Estimates for ideal, clean interfaces

BeO(11-20) (P63mc) on a Ca2AsI(10-14) (R-3m) substrate was studied in ML-estimated r2SCAN+rVV10, where its W_sep equals 0.5 J m-2.

TaAs(103) (I41md) on a Pd3Te2(021) (Cmcm) substrate was studied in ML-estimated r2SCAN+rVV10, where its W_sep equals 1.9 J m-2.

Within ML-estimated r2SCAN+rVV10, P6/mmm NdGa2(10-11) on P-421m BaSe3(100) (remark: this method failed a lab check: work of separation) is found to have a W_sep of 2 J m-2.

Within ML-estimated r2SCAN+rVV10, ZrB12(111) (Fm-3m) on a SrSb2O6(11-20) (P-31m) substrate (remark: this method failed a lab check: work of separation) is found to have a W_sep of 3.2 J m-2.